Learned estimates of DFT results for materials that may not exist

Within ML-r2SCAN meta-GGA, Ga3 Ru2 Tb3 in Cmcm, orthorhombic is found to have a bulk modulus K of 96 GPa.